Surrogate-model predictions

Cmcm HfGe2(001) on Fd-3m HfW2(100) by estimated r2SCAN+rVV10 -> work of separation (WoS) 3.73 J/m²
Fd-3m LaRh2(111) on P-62m Pd2Si(11-21) by estimated r2SCAN+rVV10 -> work of separation (WoS) 3.07 J/m²
cubic Nb₃Ge(100)/rhombohedral BiAlO₃(112̄0) stack by estimated r2SCAN+rVV10 (remark: this method failed a lab check: work of separation) -> work of separation (WoS) 3.34 J/m²